# Machine-learning estimates for known or invented materials (not first-principles results)

BaO3 (Aea2), interstitial H / ML-r2SCAN with HSE06 band edges (remark: further charges may be stable) / transition level above valence band (0/-1) 1.4 eV